Compound	Symmetry	Theory	Remark	Result
PtLa3Sb	Pnma	ML-r2SCAN meta-GGA	-	average linear thermal expansivity at T = 300 K 11 ppm/K
Ti0.76Sr0.24O0.7N0.7 glass	-	ML-r2SCAN with HSE06's shift	a learned potential made the glass; this method failed a lab check	predicted optical band gap (Tauc) 3.1 eV
In0.125Al0.1875Ga0.6875As0.5625P0.4375/Ge heterojunction grown on GaAs(001)	-	ML-HSE06+SOC	this method failed a lab check	conduction band offset ΔEc (positive if lower in In0.125Al0.1875Ga0.6875As0.5625P0.4375) -0.2 eV
Si10As32S58 glass (at.%)	-	ML-HSE06 hybrid DFT	a learned potential made the glass	predicted bandgap without tail states 2.9 eV
monolayer MoSi2N4 on NbSe2	-	ML-r2SCAN+rVV10	-	unrelaxed W_sep 0.3 J/m^2
Cu2ZnGeSeS3	Cm	ML-HSE06 hybrid DFT	-	predicted bandgap energy 1.5 eV
amorphous As63Sr29Y8 oxynitride with 36% N	-	ML-r2SCAN meta-GGA	a learned potential made the glass	predicted band gap Eg including band-tail states 2.7 eV
PtSrRaO3	Imm2	ML-r2SCAN meta-GGA	-	formation energy per atom -2.2 eV per atom